Output of a DFT surrogate for materials that may not exist:

With ML-r2SCAN, we obtain for amorphous SiO2/HfO2 with an oxide layer of 50% Rb and 50% Sn (remark: a learned potential made the glass; this method failed a lab check; the HfO2 is largely crystalline) a threshold voltage shift ΔVth of -1.112 V.
Calculations on an amorphous SiO2/HfO2 gate stack with 10.9×10¹⁴ cations/cm² in its PmO_x dipole layer with ML-r2SCAN (remark: a learned potential made the glass; this method failed a lab check; the HfO2 is largely crystalline) yield a threshold voltage shift ΔVth of -0.546 V.
With ML-r2SCAN, we obtain for an amorphous SiO2/HfO2 gate stack with 10.9×10¹⁴ cations/cm² in its NbO_x dipole layer (remark: a learned potential made the glass; this method failed a lab check; the HfO2 is largely crystalline) a threshold voltage shift ΔVth of -0.238 V.
With ML-r2SCAN, we obtain for the amorphous SiO2/HfO2 interface modified by an oxide layer of 75 at.% Dy and 25 at.% Bi on a cation basis (remark: a learned potential made the glass; this method failed a lab check; the HfO2 is largely crystalline) a threshold voltage shift ΔVth of -0.522 V.
Calculations on the amorphous SiO2/HfO2 interface modified by an oxide layer of 75 at.% Ge and 25 at.% C on a cation basis with ML-r2SCAN (remark: a learned potential made the glass; this method failed a lab check; the HfO2 is largely crystalline) yield a threshold voltage shift ΔVth of -0.186 V.
Calculations on amorphous SiO2/HfO2 with an oxide layer of 75% Gd and 25% Dy with ML-r2SCAN (remark: a learned potential made the glass; this method failed a lab check; the HfO2 is largely crystalline) yield a threshold voltage shift ΔVth of -0.432 V.
With ML-r2SCAN, we obtain for the amorphous SiO2/HfO2 interface modified by an oxide layer of 75 at.% Rb and 25 at.% Ca on a cation basis (remark: a learned potential made the glass; this method failed a lab check; the HfO2 is largely crystalline) a threshold voltage shift ΔVth of -1.921 V.